Estimates, from a fitted model

For each compound: ML-estimated refractive index; ML-estimated Vickers hardness [GPa]; ML-estimated volume per atom [Å^3]; ML-estimated melting point [kelvin]; ML-estimated room-temperature thermal conductivity [W/mK]
Ge1 H4 O10 Te2 = 1.78 3.75 10.29 817 2.77
Ce0.64Nd0.36O1.95 = 2.31 8.0 13.70 2687 6.9
Cr1 H2 O2 = 1.86 4.70 8.23 966 4.05
I10 Se1 Tl6 Yb2 = 2.44 0.60 39.0 794 0.369
F11 Hf2 K1 Ni1 = 1.44 3.19 14.41 1218 1.88
CaZrGe2O7 = 1.82 7.4 13.15 1820 3.40
K1 O8 S2 Tl1 = 1.66 2.07 13.95 848 1.89
Br1 H5 Se3 Sr1 = 1.98 0.87 18.99 594 1.03
Na2 O4 Sr1 Ti1 = 1.80 4.43 14.07 1592 2.35
Se2 Te1 = 4.02 0.94 28.2 628 1.59
P₁.₆Sb₀.₄O₃ = 1.76 3.85 15.43 666 2.78
Be4 Na1 O7 V1 = 1.77 9.0 9.99 1456 4.20
Cu1 Mg2 O8 P2 (space group P-1, triclinic) = 1.66 8.4 11.21 1468 3.97
Cd0.79Pb0.21F2 = 1.62 1.72 13.79 1183 1.38
Ba6 Eu1 F12 I2 = 1.61 2.21 21.4 1380 1.40
Cl30 Er6 La1 Rb9 = 1.63 0.70 31.2 1040 0.80